Surrogate-model predictions

ML-predicted r2SCAN+rVV10 gives Pnma Ni2Si(001) on P63mc AlN(10-10) (remark: this method failed a lab check: work of separation) a work of separation of 2.8 J/m².

ML-predicted r2SCAN+rVV10 predicts that a tetragonal TiAlN₂ (001) [rock salt (100)]/bcc K (100) junction has a work of separation of 0.4 J/m².

ML-predicted r2SCAN+rVV10 predicts that an orthorhombic BaAg₂ (011)/hexagonal MoC (112̄0) junction has a work of separation of 1.6 J/m².

ML-predicted r2SCAN+rVV10 predicts that a tetragonal Ta₂Si (112)/antifluorite K₂S (111) junction (remark: this method failed a lab check: work of separation) has a work of separation of 1.2 J/m².

ML-predicted r2SCAN+rVV10 predicts that a rhombohedral Ni₃Se₂ (011̄2)/cubic LaPb₃ (100) junction has a work of separation of 1.1 J/m².

ML-predicted r2SCAN+rVV10 gives P63/mmc TiSe(10-10) on Fm-3m K2SnCl6(100) (remark: this method failed a lab check: work of separation) a work of separation of 0.4 J/m².

ML-predicted r2SCAN+rVV10 gives a C15 YRh₂ (111)/tetragonal NbAs (001) junction a work of separation of 3.4 J/m².

ML-predicted r2SCAN+rVV10 predicts that the Pb (001)/RuO₂ (110) (rutile type) interface (remark: this method has passed no lab check, and failed one on pairs that react) has a work of separation of 1.4 J/m².

ML-predicted r2SCAN+rVV10 predicts that Fm-3m NaI(100) on R-3m SnSb2Te4(0001) has a work of separation of 0.2 J/m².

ML-predicted r2SCAN+rVV10 predicts that a cubic CoGa (110)/half-Heusler VFeSb (110) junction (remark: this method failed a lab check: work of separation) has a work of separation of 3.8 J/m².

ML-predicted r2SCAN+rVV10 predicts that a tetragonal Nb₅Si₃ (110)/orthorhombic RuP₂ (010) junction (remark: this method failed a lab check: work of separation) has a work of separation of 3.6 J/m².

ML-predicted r2SCAN+rVV10 predicts that CuZn(110) on C-ended Ti3AlC(111) (antiperovskite structure) (remark: this method has passed no lab check, and failed one on pairs that react) has a work of separation of 3.1 J/m².

ML-predicted r2SCAN+rVV10 predicts that a fcc Cu (100)/cubic SrTl (100) junction has a work of separation of 2 J/m².